# Properties predicted by machine learning for real and hypothetical materials

YSiSe3 [R-3], Se vacancy, in the growth that favours it most
functional: ML-r²SCAN+rVV10 with HSE06 band edges
remark: further charges may be stable
formation energy with the Fermi level at midgap: 2.38 eV

orthorhombic BeZnTe2 [No. 31], zinc monovacancy (V_{Zn}), growth conditions most conducive to defect formation
functional: ML-r²SCAN+rVV10 with HSE06 band edges
remark: further charges may be stable
formation energy with the Fermi level at midgap: -0.25 eV

orthorhombic hafnium oxide [No. 29], interstitial nitrogen atom (N_{i}), growth conditions most conducive to defect formation
functional: ML-r²SCAN with HSE06 band edges
remark: further charges may be stable
formation energy with the Fermi level at midgap: 5.35 eV

triclinic Cu6P4S9 [No. 1], substitutional carbon impurity at the phosphorus site (C_{P}), growth conditions most conducive to defect formation
functional: ML-r²SCAN with HSE06 band edges
remark: further charges may be stable
formation energy with the Fermi level at midgap: 1.45 eV